Surrogate-model predictions

tetragonal ZrO2, interstitial Ta with charge +1 by ML-estimated HSE06 -> energy barrier for diffusion (excluding formation) 1.98 eV
cubic Sc2O3 [Ia-3], Zr on Sc's site next to interstitial Ni by ML-HSE06 (remark: shallow levels aren't counted) -> +1/-1 level below the conduction band minimum 0.72 eV